Approximate values from a learned model (not calculations).

BiCsLi₆O₆ (space group #166) by ML-r²SCAN → electronic permittivity 3.52
Ba₃CaCuO₁₇Si₆ (space group #40) by ML-r²SCAN → electronic permittivity by r2SCAN 2.83
Ag₅O₁₅Sb₃Ta₂ (space group #166) by ML-r²SCAN → electronic permittivity by r2SCAN 4.96
BaBi₃Fe₃O₁₂Ti (space group #1) by ML-HSE → electronic permittivity 5.58